Machine-learning estimates for possibly hypothetical materials.

| compound | space group | system | theory | E$_{surf}$ [J m⁻²] |
|---|---|---|---|---|
| BaZnIn$_{2}$ | P4$_{2}$/mmc, no. 131 | (113) surface | ML-r2SCAN | 0.6 |